Estimated by a model fitted to DFT

HfO2 (Pca21), nearest-neighbour pair of Na at a site normally held by Hf and a vacancy left by a missing O atom; ML-estimated HSE06 (remark: shallow levels aren't counted); -1/-2 ionization level above the VBM 4.62 eV
3C-SiC, Mo_C substitutional defect adjacent to the C vacancy; surrogate HSE06; complex binding energy, Mo_C(+1) + v_C(0) → Mo_C–v_C(+1) 2.26 eV